Surrogate-model predictions

α-germanium, Zn$_{Ge}$–N$_{i}$ center | ML-predicted HSE06 hybrid DFT | pair binding energy ((Zn$_{Ge}$–N$_{i}$)$^{-}$ from Zn$_{Ge}^{2-}$ + N$_{i}^{+}$, energy released on pairing): 1.08 eV
α-Al2O3 in R-3c, Y on Al's site next to interstitial Na | ML-estimated HSE06 hybrid DFT (remark: shallow levels aren't counted) | (+/−) defect level below the bottom of the conduction band: 0.8 eV
ferroelectric orthorhombic hafnium dioxide, P$_{O}$–Sc$_{Hf}$ center | ML-estimated HSE06 hybrid DFT | pair binding energy (neutral pair from neutral constituents, energy released on pairing): 2.46 eV
3C-silicon carbide in F$\bar{4}$3m, As$_{C}$–B$_{C}$ center | ML-predicted HSE06 hybrid DFT | pair binding energy (E$_{F}$ at midgap, energy released on pairing): 0.56 eV
diamond cubic silicon in Fd$\bar{3}$m, S$_{Si}$–Na$_{i}$ center | ML-HSE06 hybrid DFT (remark: shallow levels aren't counted) | (2+/+) defect level above the top of the valence band: 0.09 eV
monoclinic zirconium oxide in P2$_{1}$/c, Ta$_{Zr}$–K$_{i}$ center | surrogate HSE06 hybrid DFT (remark: shallow levels aren't counted) | (+/0) defect level above the top of the valence band: 4.97 eV
beta-gallia, In$_{Ga}$–Sr$_{Ga}$ center | surrogate HSE06 hybrid DFT (remark: shallow levels aren't counted) | (0/−) defect level below the bottom of the conduction band: 3.26 eV
carbon in Fd$\bar{3}$m, Be$_{C}$–N$_{i}$ center | ML-predicted HSE06 hybrid DFT | pair binding energy (E$_{F}$ at the CBM, energy released on pairing): -1.21 eV
zinc-blende InP in F-43m, Ga on P's site next to Y on In's site | ML-estimated HSE06 hybrid DFT | pair binding energy (E$_{F}$ at midgap, energy released on pairing): 0.17 eV
HZO in Pc, Fe$_{Hf}$–F$_{i}$ center, ordered alloy | estimated HSE06 hybrid DFT | pair binding energy (neutral pair from neutral constituents, energy released on pairing): 0.47 eV
cubic gallium(III) arsenide, Va$_{Ga}$–F$_{i}$ center | ML-predicted HSE06 hybrid DFT | pair binding energy ((Va$_{Ga}$–F$_{i}$)$^{-}$ from Va$_{Ga}^{0}$ + F$_{i}^{-}$, energy released on pairing): 1.15 eV
hexagonal gallium(III) nitride, Si$_{Ga}$–Va$_{Ga}$ center | estimated HSE06 hybrid DFT | pair binding energy ((Si$_{Ga}$–Va$_{Ga}$)$^{0}$ from Si$_{Ga}^{+}$ + Va$_{Ga}^{-}$, energy released on pairing): 0.89 eV